At the ML-r²SCAN+rVV10 level, Ru(0001) on Si₂N₂O(110) (remark: this method failed a lab check) shows a work of interfacial separation per unit area of 2.18 J/m^2.
At the ML-DFT (r2SCAN) level, CeAuAl4Ge2 [R-3m] shows an average linear thermal expansion coefficient at 300 K of 10.2 10⁻⁶/K.
At the ML-DFT (r2SCAN) level, a-(MgO)₀.₆₄(TiO₂)₀.₂₇(PbO)₀.₀₉ (remark: a learned potential made the glass) shows a static relative permittivity of 16.4.
At the ML-HSE06 + spin-orbit coupling level, InAs/Al0.1875Ga0.8125As on GaAs(001) (remark: this method failed a lab check) shows a VBO (InAs − Al₀.₁₈₇₅Ga₀.₈₁₂₅As) of 0.45 eV.
According to ML-r²SCAN+rVV10 with HSE06 band edges, a fluorite CaF₂(111)/tetragonal HfO₂(001) heterostructure, lattice match 2 has a VBO (CaF₂ − HfO₂) of -1.93 eV.
At the ML-DFT (r2SCAN) level, the amorphous Al₂O₃–crystalline Al₃Mn interface, with 7 O/nm² at the interface (remark: a learned potential made the glass; this method failed a lab check) shows an eWF of 3.50 eV.
At the ML model of the study of a defect (r²SCAN, against HSE06's band edges) level, the point defect Sᵢ in Ba₃Ac₄O₉ [No. 146] (remark: further charges may be stable) shows a mid-gap defect formation energy in the most favourable chemical-potential limit of 1.86 eV.
At the ML-DFT (r2SCAN) level, PdPtSi₂ [No. 164] shows an estimated VBM–CBM gap of 0.00 eV.